Surrogate-model predictions

formula; method; remark; work of separation [J m⁻²]
film of tetragonal Hf5Te4(100) on rhombohedral NaHoS2(0001); ML-r2SCAN+rVV10; this method failed a lab check: work of separation; 0.3
Pm-3m MgAu(110) on P63/mmc PtSb(10-10); ML-r2SCAN+rVV10; -; 1.3
film of hexagonal TaB2(0001) on bcc Nb(110); ML-r2SCAN+rVV10; -; 6.1
film of fluorite-type PtIn2(111) on hexagonal Hf2S(10-10); ML-r2SCAN+rVV10; -; 1.7
film of tetragonal Nb5Se4(110) on cubic RbBr(110); ML-r2SCAN+rVV10; this method failed a lab check: work of separation; 0.3
R32 Ni3Se2(10-11) on Pnma SrNbO3(010); ML-r2SCAN+rVV10; -; 1.6
film of A15 Nb3Te(110) on cubic Si(110); ML-r2SCAN+rVV10; this method failed a lab check: work of separation; 4.8
film of monoclinic AlNbO4(110) on monoclinic Zn2V2O7(021); ML-r2SCAN+rVV10; -; 1.2